Task: estimate the ML-r2SCAN+rVV10 with HSE06 band edges result for a Co(0001) coating on LaAlO₃(10−14).
Answer: barrier height ΦBn 1.56 eV

Task: estimate the ML-r2SCAN meta-GGA result for trigonal Na₄AlNH₄(01-11) surface (P3m1, #156).
Answer: VBM depth below vacuum 3.16 eV

Q: What does ML-r2SCAN+U, with HSE06's ε∞ give for rhombohedral manganese tungsten oxide Mn₃WO₆ (R-3, #148)?
A: The static dielectric constant ε0 is 31.0.

Task: estimate the ML-r2SCAN meta-GGA result for orthorhombic Ti-Ta-Mo compound TiTa₂Mo (Immm, #71).
Answer: modulus of rigidity 72 GPa

Task: estimate the ML-r2SCAN meta-GGA result for a ZrGa contact on 4H-SiC(0001).
Answer: areal energy density of the interface 1.84 J m-2

Task: estimate the ML-r2SCAN meta-GGA result for trigonal Ta-Ru-Be compound Ta₂Ru₃Be (P-3m1, #164).
Answer: estimated Eg 0.00 eV

Task: estimate the ML-r2SCAN+rVV10 result for Hf-Pb-Ti-O-N glass (cation ratio Hf:Pb:Ti = 59:37:4, N/(N+O) = 0.46) (remark: a learned potential made the glass).
Answer: tensile modulus 95 GPa

Task: estimate the ML-r2SCAN meta-GGA result for KPdAl (P-62m).
Answer: estimated Eg 0.00 eV